monoclinic GdNbO<sub>4</sub> by ML-r2SCAN (remark: without LO-TO splitting) → top optical phonon 800 cm⁻¹
Li<sub>14</sub>YMg<sub>4</sub>Ni<sub>3</sub> [#59] by ML-r2SCAN (remark: without LO-TO splitting) → top optical phonon 435 cm⁻¹